Values estimated by a neural network for possibly hypothetical materials (not calculations).

Within ML-DFT-r2SCAN, ZrK<sub>2</sub>F<sub>7</sub> (C2/c, no. 15) is found to have a ΔH<sub>f</sub> of -3.3 eV per atom.

PtSc<sub>6</sub>Ge<sub>2</sub>Se<sub>3</sub> (C2/m, no. 12) was studied in ML-DFT-r2SCAN, where its ω<sub>p</sub> equals 2.2 eV.

melt-quenched amorphous Zn<sub>0.48</sub>Si<sub>0.23</sub>W<sub>0.24</sub>Ga<sub>0.05</sub>O<sub>1.735</sub> was studied in ML-DFT-r2SCAN (remark: a learned potential made the glass), where its static relative permittivity equals 9.

Within ML-r2SCAN+rVV10, C<sub>8</sub>H<sub>4</sub>BiO<sub>4</sub> (P2/c, no. 13) is found to have a hole effective mass m<sub>h</sub>* of 2.9 mₑ.

tetragonal MnIr(101) on orthorhombic Cu<sub>3</sub>Ge(100), coincidence cell 4 was studied in ML-r2SCAN+rVV10 (remark: this method failed a lab check), where its work of separation equals 3.7 J/m^2.

Pd<sub>6</sub>SbBi (Fm-3m, no. 225) was studied in ML-DFT-r2SCAN, where its shear modulus G equals 30 GPa.

LaRbF<sub>4</sub> (R-3m, no. 166) was studied in ML-r2SCAN+U, where its ΔH<sub>f</sub> equals -3.9 eV per atom.

CoRuOs (P3m1) was studied in ML-DFT-r2SCAN, where its ΔH<sub>f</sub> equals 0.2 eV per atom.

Within ML-DFT-r2SCAN, Ti8NiSn2 (Cm) is found to have a resistivity ρ at 300 K of 206 μΩ·cm.

Gd7Ti8O26 (P1) was studied in ML-r2SCAN+U, where its effective mass of electrons equals 9 mₑ.

Within ML-DFT-r2SCAN, amorphous Ta34Hf32Y25Lu9 oxide (remark: a learned potential made the glass) is found to have a static relative permittivity of 19.

Within ML-DFT-r2SCAN, the (015) surface plane of Al<sub>3</sub>Cu<sub>13</sub> (Amm2, no. 38) is found to have a γ<sub>surf</sub> of 1.6 J/m^2.

Th15Co19Zn14 (R3m) was studied in ML-DFT-r2SCAN, where its ΔH<sub>f</sub> equals -0.2 eV per atom.

The (210) surface plane of Al<sub>9</sub>Si (P4/mmm, no. 123) was studied in ML-DFT-r2SCAN, where its γ<sub>surf</sub> equals 1.0 J/m^2.

The (111) surface plane of AlN (P4<sub>2</sub>/mnm, no. 136) was studied in ML-DFT-r2SCAN, where its ionisation energy equals 5.5 eV.

Within ML-r2SCAN+rVV10, melt-quenched amorphous Ga<sub>0.02</sub>As<sub>0.17</sub>S<sub>0.81</sub> (remark: a learned potential made the glass) is found to have a tensile modulus of 12 GPa.

InBe<sub>2</sub>SbN<sub>4</sub> (Pmn2<sub>1</sub>, no. 31) was studied in ML-DFT-r2SCAN, where its ΔH<sub>f</sub> equals -0.4 eV per atom.

Within ML-DFT (LDA), SnHfSc (P4/nmm, no. 129) is found to have a predicted band gap E<sub>g</sub> of 0.0 eV.

Within ML-DFT-r2SCAN, the (0001) surface plane of V<sub>2</sub>ZrK<sub>2</sub>O<sub>8</sub> (P-3, no. 147) is found to have a γ<sub>surf</sub> of 0.3 J/m^2.

The (010) surface plane of Pd<sub>3</sub>Hg<sub>24</sub>Ga<sub>5</sub>Na<sub>3</sub> (Imm2, no. 44) was studied in ML-DFT-r2SCAN, where its vacuum work function equals 3.8 eV.

Within ML-DFT-r2SCAN, C<sub>10</sub>H<sub>11</sub>BrO<sub>3</sub> (Cc, no. 9) (T = 300 K) is found to have an isotopically pure lattice thermal conductivity of 1.2 W/m-K.

Within ML-DFT-HSE06, an aluminum-on-tin substitution (Al<sub>Sn</sub>) in Sn<sub>2</sub>TiO<sub>4</sub> (P4<sub>2</sub>/mbc, no. 135) (remark: further charges may be stable) is found to have a transition level ε(0/-1) measured from the VBM of 1.8 eV.

Within ML-r2SCAN+rVV10, melt-quenched amorphous Hf<sub>0.73</sub>Sr<sub>0.17</sub>Al<sub>0.1</sub>O<sub>1.78</sub> (remark: a learned potential made the glass) is found to have a mass density ρ<sub>m</sub> of 8.0 g/cm3.

RhZnLi<sub>2</sub>F<sub>8</sub> (Cmmm, no. 65) was studied in ML-DFT-r2SCAN, where its predicted band gap E<sub>g</sub> equals 0.5 eV.